Estimates for ideal, clean interfaces

high-temperature BaSiO3(001) with a hexagonal close-packed Lu(10-10) overlayer; surrogate r²SCAN+rVV10 (remark: this method failed a lab check: work of separation); W_sep: 1.45 J m⁻²
R-3m B13C2(01-12) on P63/mmc PtSn(10-10); surrogate r²SCAN+rVV10; W_sep: 2.62 J m⁻²
tetragonal AlInAs2(100) [zincblende (110)] with a cubic ZnFe2O4(111) overlayer; surrogate r²SCAN+rVV10; W_sep: 1.42 J m⁻²
rhombohedral Sb2Te3(0001) with a tetragonal TaO2(101) overlayer; surrogate r²SCAN+rVV10 (remark: this method failed a lab check: work of separation); W_sep: 0.75 J m⁻²
cubic PmPo(100) with a B1 LaBi(100) overlayer; surrogate r²SCAN+rVV10; W_sep: 1.41 J m⁻²
chalcopyrite CuInTe2(103) with a face-centered cubic Pt(100) overlayer; surrogate r²SCAN+rVV10 (remark: this method failed a lab check: work of separation); W_sep: 2.64 J m⁻²
hexagonal SrAg5(11-21) with a face-centered cubic Rh(111) overlayer; surrogate r²SCAN+rVV10; W_sep: 2.78 J m⁻²
monoclinic HfTe3(001) with a rhombohedral PtTe(0001) overlayer; surrogate r²SCAN+rVV10; W_sep: 0.38 J m⁻²
Pm-3m ZrRu(111) on Pnma LaAsTe(001); surrogate r²SCAN+rVV10 (remark: this method failed a lab check: work of separation); W_sep: 2.23 J m⁻²
orthorhombic SrZrO3(010) with a tetragonal Zr3Te(100) overlayer; surrogate r²SCAN+rVV10 (remark: this method failed a lab check: work of separation); W_sep: 2.21 J m⁻²
cubic ZnSe2(110) with a cubic YSb(100) overlayer; surrogate r²SCAN+rVV10 (remark: this method failed a lab check: work of separation); W_sep: 0.94 J m⁻²
cubic ScAl3(111) with a body-centered cubic Na(110) overlayer; surrogate r²SCAN+rVV10; W_sep: 0.98 J m⁻²
cubic perovskite KTaO3(110) with an orthorhombic YGe3(010) overlayer; surrogate r²SCAN+rVV10 (remark: this method failed a lab check: work of separation); W_sep: 1.71 J m⁻²
full-Heusler Co2FeAl(110) with a hexagonal WC(10-10) overlayer; surrogate r²SCAN+rVV10; W_sep: 4.7 J m⁻²
tetragonal Nb4O5(201) with a CaF2-type NiSi2(111) overlayer; surrogate r²SCAN+rVV10; W_sep: 1.75 J m⁻²
orthorhombic YSi(111) with an orthorhombic PtSi(101) overlayer; surrogate r²SCAN+rVV10; W_sep: 2.72 J m⁻²
orthorhombic Ru5Si3(100) with a cubic ScAs(100) overlayer; surrogate r²SCAN+rVV10; W_sep: 2.68 J m⁻²
cubic CsF(110) with a tetragonal Fe2B(101) overlayer; surrogate r²SCAN+rVV10 (remark: this method failed a lab check: work of separation); W_sep: 0.57 J m⁻²
Cmcm ScGe(010) on F-43m InP(111)B; surrogate r²SCAN+rVV10 (remark: this method failed a lab check: work of separation); W_sep: 1.73 J m⁻²
monoclinic SrBiO3(011) with a CrVO4-type InVO4(011) overlayer; surrogate r²SCAN+rVV10; W_sep: 1.07 J m⁻²
Fm-3m Ni(111) on P63/mmc MoTe2(0001); surrogate r²SCAN+rVV10 (remark: this method failed a lab check: work of separation); W_sep: 1.47 J m⁻²
tetragonal Ni2B(211) with a cubic TiC(100) overlayer; surrogate r²SCAN+rVV10; W_sep: 3.14 J m⁻²
chalcopyrite CuAlTe2(103) with a B2 YbIn(100) overlayer; surrogate r²SCAN+rVV10 (remark: this method failed a lab check: work of separation); W_sep: 1.6 J m⁻²
tetragonal VNi3(001) with a hexagonal Mg(10-10) overlayer; surrogate r²SCAN+rVV10; W_sep: 2.98 J m⁻²
P63/mmc Ho(10-11) on Pm-3m TmIn3(110); surrogate r²SCAN+rVV10; W_sep: 2.47 J m⁻²
TiAl(101)/rutile-structured GeO2(101) stack; surrogate r²SCAN+rVV10 (remark: this method failed a lab check: a work of adhesion's change between two substrates); W_sep: 5.02 J m⁻²
β-Zr2N2S(0001) with a trigonal TiSe2(0001) overlayer; surrogate r²SCAN+rVV10 (remark: this method failed a lab check: work of separation); W_sep: 0.72 J m⁻²
K(110)/CeO2(111) stack; surrogate r²SCAN+rVV10 (remark: this method failed a lab check: a work of adhesion's change between two substrates); W_sep: 1.03 J m⁻²
R-3m Bi3Se4(0001) on I4/m Zr5Te4(110); surrogate r²SCAN+rVV10; W_sep: 0.79 J m⁻²
Cd(0001)/WO3(001) stack; surrogate r²SCAN+rVV10 (remark: this method failed a lab check: a work of adhesion's change between two substrates); W_sep: 0.6 J m⁻²
trigonal MgI2(0001) with a rhombohedral GeSb2Te4(0001) overlayer; surrogate r²SCAN+rVV10; W_sep: 0.23 J m⁻²
orthorhombic PdSi(011) with a WC-type ZrTe(10-11) overlayer; surrogate r²SCAN+rVV10; W_sep: 2.43 J m⁻²